Predictions of a model fitted to DFT (not first-principles results)

When La₃GaCrSe₇ (space group P1) is calculated with ML-r2SCAN meta-GGA, the mean phonon frequency is 130 cm-1.
We ran ML-r2SCAN meta-GGA on Nd2Ta3CuIrO14 (space group C2) and found that its mean phonon frequency is 353 cm-1.